# Estimates from a network trained on simulations for possibly hypothetical materials (not simulated directly)

compound	space group	case	functional	remark	result
α-Al (111) on top of cubic FeS2 (100)	-	-	ML-r2SCAN+rVV10 with HSE06 band edges	this method failed a lab check	n-type SBH 0.43 eV
Cu2HgIn2S5	Cm, #8	substitutional Li impurity at the Hg site (Li_Hg)	ML-r2SCAN with HSE06 band edges	further charges may be stable	(1−/0) acceptor level above the valence band 0.06 eV
Au2CuIn3O14Ra4Sc2	P4/mmm, #123	-	ML-r²SCAN	-	shear modulus 52 GPa
UMnSi	P-62m	Mn and U on each other's sites, charge: 0	ML-r²SCAN	-	energy cost of swapping two nearby atoms 1.66 eV
GaAsSb (Sb content 50%)/In0.75Al0.25As0.5Sb0.5 interface, strained to GaAs (110)	-	-	ML-HSE06 + spin-orbit coupling	this method failed a lab check	conduction band offset of In0.75Al0.25As0.5Sb0.5 with respect to GaAs0.5Sb0.5 -0.35 eV
InGaAs (In content 12.5%)/In0.6875Al0.3125As0.6875P0.3125 interface, strained to InP (001)	-	-	ML-HSE06 + spin-orbit coupling	this method failed a lab check	conduction band offset of In0.6875Al0.3125As0.6875P0.3125 with respect to In0.125Ga0.875As 0.29 eV
I-42d AgAlS2(101) on Fm-3m Li2O(111)	-	-	ML-r2SCAN+rVV10 with HSE06 band edges	-	valence band offset of AgAlS2 with respect to Li2O 0.45 eV
CsF4O2Rb7	P-1, #2	-	ML-r2SCAN and r2SCAN+rVV10	-	static relative permittivity 9.5